Ba2Pt3AgIn4 [P-1] was studied in ML-r²SCAN, where its spectral extent of optical hyperbolicity equals 0.00 eV.

the La-Au compound La3Au11 [No. 71] was studied in ML-r²SCAN, where its spectral extent of optical hyperbolicity equals 0.00 eV.

La7Ga6BiPdPt16 [No. 6] was studied in ML-r2SCAN+rVV10, where its spectral extent of optical hyperbolicity equals 0.00 eV.

Within ML-r²SCAN, La2NSe [No. 166] is found to have a spectral extent of optical hyperbolicity of 0.06 eV.

Within ML-r²SCAN, the Sc-Ru-Ni compound Sc3RuNi2 [No. 123] is found to have a spectral extent of optical hyperbolicity of 0.00 eV.

Within ML-r²SCAN, the Ca-Ag-Rh compound Ca6AgRh5 [No. 191] is found to have a spectral extent of optical hyperbolicity of 0.00 eV.

Within ML-r²SCAN, the Y-Ca-Ga compound Y4Ca3Ga [No. 25] is found to have a spectral extent of optical hyperbolicity of 0.00 eV.

the Sr-Pd-In-Sn compound Sr2Pd4InSn [No. 164] was studied in ML-r²SCAN, where its spectral extent of optical hyperbolicity equals 0.14 eV.

Within ML-r²SCAN, ScMg2NbAg2Au2 [P-4m2] is found to have a spectral extent of optical hyperbolicity of 0.00 eV.

TiH3 (titanium hydride) [No. 165] was studied in ML-r²SCAN, where its spectral extent of optical hyperbolicity equals 0.00 eV.

the Ba-Y-Pd compound Ba2YPd [No. 129] was studied in ML-r²SCAN, where its spectral extent of optical hyperbolicity equals 0.00 eV.

the Sr-Hg-Bi-Pt compound Sr3HgBiPt8 [No. 12] was studied in ML-r²SCAN, where its spectral extent of optical hyperbolicity equals 0.00 eV.

the Ca-Cu-Zn compound Ca2CuZn [No. 38] was studied in ML-r²SCAN, where its spectral extent of optical hyperbolicity equals 0.00 eV.

Within ML-r²SCAN, the Sr-Cu-Ga compound Sr4CuGa [No. 11] is found to have a spectral extent of optical hyperbolicity of 0.00 eV.

Within ML-r²SCAN, the Au-In-Sn compound Au4In3Sn3 [No. 8] is found to have a spectral extent of optical hyperbolicity of 0.00 eV.

Within ML-r²SCAN, Ba2Al7Si [P-4m2] is found to have a spectral extent of optical hyperbolicity of 0.06 eV.

Within ML-r²SCAN, the Ag-Ba-In compound Ag8BaIn2 [No. 12] is found to have a spectral extent of optical hyperbolicity of 0.00 eV.

Lu4Te5 (lutetium telluride) [No. 87] was studied in ML-r²SCAN, where its spectral extent of optical hyperbolicity equals 0.00 eV.

Sr5RuSn3 [P63/mcm] was studied in ML-r²SCAN, where its spectral extent of optical hyperbolicity equals 0.00 eV.

Sr4HfMgAlPt8 [No. 137] was studied in ML-r²SCAN, where its spectral extent of optical hyperbolicity equals 0.00 eV.

Pd3ZnFe3 [R-3m] was studied in ML-r²SCAN, where its spectral extent of optical hyperbolicity equals 0.00 eV.

Within ML-r2SCAN+rVV10, Ce6Sn2AsSe3 [C2/m] is found to have a spectral extent of optical hyperbolicity of 0.00 eV.

Within ML-r²SCAN, Pt2O3 (platinum oxide) [No. 166] is found to have a spectral extent of optical hyperbolicity of 0.36 eV.

Within ML-r²SCAN, LaRuIrGe2 (lanthanum ruthenium iridium germanide) [No. 119] is found to have a spectral extent of optical hyperbolicity of 0.00 eV.

Within ML-r2SCAN+rVV10, Sn4OTe2Se [No. 10] is found to have a spectral extent of optical hyperbolicity of 0.00 eV.

AgSnSb (silver tin antimonide) [No. 70] was studied in ML-r²SCAN, where its spectral extent of optical hyperbolicity equals 0.00 eV.

Within ML-r²SCAN, Y3NS2 [Immm] is found to have a spectral extent of optical hyperbolicity of 0.00 eV.

YLaPt2Al4 [Amm2] was studied in ML-r²SCAN, where its spectral extent of optical hyperbolicity equals 0.00 eV.

Within ML-r²SCAN, Li7Fe21Ge3Pd36 [No. 139] is found to have a spectral extent of optical hyperbolicity of 0.00 eV.

CaMnIrSi2 [I-4m2] was studied in ML-r²SCAN, where its spectral extent of optical hyperbolicity equals 0.00 eV.

Within ML-r²SCAN, the Hf-Zn-Ga-Pt compound Hf3Zn3Ga2Pt [No. 156] is found to have a spectral extent of optical hyperbolicity of 0.00 eV.

Within ML-r²SCAN, La3In2Ga [P-31m] is found to have a spectral extent of optical hyperbolicity of 0.00 eV.